A fitted model's guesses for known or invented materials

[ML-r²SCAN] Cu [P63/mmc], dilute Mg solute: enthalpy of solution from the pure element = 0.03 eV